Estimates for ideal, clean interfaces

formula & theory & remark & result \\
\hline
P63/mmc Zr3Al3C5(0001) on Im-3m Cs(111) & surrogate r²SCAN+rVV10 & - & work of interfacial separation 0.75 J/m2 \\
Al (111) on top of TaSi2 (0001) & surrogate r²SCAN+rVV10 & this method has passed no lab check, and failed one on pairs that react & work of separation (WoS) 2.94 J/m2 \\